CaGaSb (Cmcm) | ML-r2SCAN+rVV10 | bulk modulus 46.3 GPa
TlTeO4 (P1) | ML-r²SCAN | bulk modulus 89 GPa
Zr36O37 (Amm2) | ML-r²SCAN | bulk modulus 215 GPa
CaYSi7B12 (P-6m2) | ML-r²SCAN | bulk modulus 161 GPa